# Predictions of a model fitted to DFT for real and hypothetical materials (not simulated directly)

crystal; space group; method; static dielectric constant
H₂₂C₁₄BrN₉O₅; C222₁; ML-r²SCANh; 4.03
AuLaSrTe₃; Cmcm; ML-r²SCAN and r²SCAN+rVV10; 17.5
InScTe₃; C2/m; ML-r²SCAN and r²SCAN+rVV10; 17.6
RbLiTiF6; P21/c; ML-DFT-r2SCAN; 7.3
CaSc2O4; Pnma; ML-DFT-r2SCAN; 20.1
NaNi(TeO₄)F·2H₂O; P2₁/m; ML-r²SCAN+U and HSE06; 7.0
Al₅Cu₂Li₃S₁₀; I-42d; ML-r²SCAN+rVV10; 7.0
Ac₂S₇Si₂; P2₁/c; ML-r²SCAN and r²SCAN+rVV10; 12.2
Ge₃InN₃; C2/c; ML-r²SCANh; 15.2
Ag₁₂Be₃MgS₃Se₇; P-1; ML-DFT-r2SCAN; 16.3
Au₂Be₅O₈; I4/mmm; ML-DFT-r2SCAN; 8.0
InO₄Pt; P2/c; ML-r²SCAN, with HSE06's ε∞; 18.0
CrMg₁₄O₁₆V; Pmmm; ML-r²SCAN+U and HSE06; 10.0
HfLi₃MnO₈Sn; P-1; ML-DFT-r2SCAN; 21.5
O₆Sb₂Sn; P-31m; ML-r²SCAN and HSE06; 20.2
Y2W4O15; P21/c; ML-r²SCAN+U, with HSE06's ε∞; 7.4